Machine-learning estimates, not calculations

With ML-estimated r2SCAN+rVV10, we obtain for Pnma Pt2Ge3(001) on P63/mmc Ru(10-10) a work per unit area to separate the interface into two free surfaces of 3.5 J/m2.
With ML-estimated r2SCAN+rVV10, we obtain for P63/mmc NbSe2(0001) on I41/amd YVO4(110) (remark: this method failed a lab check: work of separation) a work per unit area to separate the interface into two free surfaces of 0.36 J/m2.
Calculations on I4/mmm VNi3(101) on Fm-3m Ni(111) with ML-estimated r2SCAN+rVV10 yield a work per unit area to separate the interface into two free surfaces of 4.99 J/m2.
With ML-estimated r2SCAN+rVV10, we obtain for P-31c Ti6O(10-10) on Fm-3m YN(100) (remark: this method failed a lab check: work of separation) a work per unit area to separate the interface into two free surfaces of 3.51 J/m2.
With ML-estimated r2SCAN+rVV10, we obtain for fcc Ag(110)/pyrochlore Gd$_2$Sn$_2$O$_7$(110) (remark: this method failed a lab check: work of separation) a work per unit area to separate the interface into two free surfaces of 0.74 J/m2.
Calculations on Fdd2 PdF4(010) on P63mc GaN(10-10) with ML-estimated r2SCAN+rVV10 yield a work per unit area to separate the interface into two free surfaces of 2.47 J/m2.
With ML-estimated r2SCAN+rVV10, we obtain for P4/mmm PdHg(101) on P42/mnm MgF2(110) (remark: this method failed a lab check: work of separation) a work per unit area to separate the interface into two free surfaces of 0.38 J/m2.
With ML-estimated r2SCAN+rVV10, we obtain for tetragonal CuAl$_2$(110)/cubic InAs(111)A (remark: this method failed a lab check: work of separation) a work per unit area to separate the interface into two free surfaces of 1.55 J/m2.
Calculations on tetragonal Sr$_2$Nb$_5$O$_9$(001)/tetragonal Sn(110) with ML-estimated r2SCAN+rVV10 yield a work per unit area to separate the interface into two free surfaces of 1.18 J/m2.
With ML-estimated r2SCAN+rVV10, we obtain for fcc Rh(100)/hexagonal ZrNi$_3$(10-10) a work per unit area to separate the interface into two free surfaces of 5.26 J/m2.
With ML-estimated r2SCAN+rVV10, we obtain for P6222 NbGe2(10-10) on Pm-3m YPd3(100) a work per unit area to separate the interface into two free surfaces of 3.25 J/m2.
With ML-estimated r2SCAN+rVV10, we obtain for tetragonal Ti$_5$Si$_4$(001)/bcc Ta(100) a work per unit area to separate the interface into two free surfaces of 4.33 J/m2.
With ML-estimated r2SCAN+rVV10, we obtain for fcc Cu(100)/C15 NdMg$_2$(111) a work per unit area to separate the interface into two free surfaces of 2.44 J/m2.
Calculations on fcc Ni(100)/rhombohedral RbDyS$_2$(10-11) with ML-estimated r2SCAN+rVV10 (remark: this method failed a lab check: work of separation) yield a work per unit area to separate the interface into two free surfaces of 1.39 J/m2.
With ML-estimated r2SCAN+rVV10, we obtain for orthorhombic TcP$_3$(100)/tetragonal K$_2$PdCl$_4$(111) a work per unit area to separate the interface into two free surfaces of 0.4 J/m2.
With ML-estimated r2SCAN+rVV10, we obtain for Pt3Sn(111) on SrVO3(110) (cubic perovskite structure) (remark: this method has passed no lab check, and failed one on pairs that react) a reversible work per unit area to separate the interface into two free surfaces of 0.9 J/m2.
Calculations on Pmmn TaNi3(100) on Pm-3m TbZn(110) with ML-estimated r2SCAN+rVV10 yield a work per unit area to separate the interface into two free surfaces of 3.43 J/m2.
Calculations on rhombohedral MoB$_2$(10-14)/half-Heusler VFeSb(110) with ML-estimated r2SCAN+rVV10 (remark: this method failed a lab check: work of separation) yield a work per unit area to separate the interface into two free surfaces of 3.66 J/m2.
Calculations on cubic Fe(111)/tetragonal Ta$_5$Si$_3$(110) with ML-estimated r2SCAN+rVV10 yield a work per unit area to separate the interface into two free surfaces of 4.5 J/m2.
Calculations on tetragonal CsAgO(110)/orthorhombic Ge$_2$ON$_2$(110) with ML-estimated r2SCAN+rVV10 yield a work per unit area to separate the interface into two free surfaces of 0.99 J/m2.
With ML-estimated r2SCAN+rVV10, we obtain for a Fe(110) coating on B-ended aluminium diboride-type MgB$_2$(10−14) (remark: this method has passed no lab check, and failed one on pairs that react) a reversible work per unit area to separate the interface into two free surfaces of 3.24 J/m2.
Calculations on rhombohedral Bi(01-12)/CsCl-type TbZn(111) with ML-estimated r2SCAN+rVV10 yield a work per unit area to separate the interface into two free surfaces of 2.1 J/m2.
With ML-estimated r2SCAN+rVV10, we obtain for a Co(0001) coating on Nb-ended aluminium diboride-type NbB$_2$(0001) (remark: this method has passed no lab check, and failed one on pairs that react) a reversible work per unit area to separate the interface into two free surfaces of 5.26 J/m2.
With ML-estimated r2SCAN+rVV10, we obtain for B2 TbMg(110)/tetragonal Mo$_5$Ge$_3$(101) a work per unit area to separate the interface into two free surfaces of 2.85 J/m2.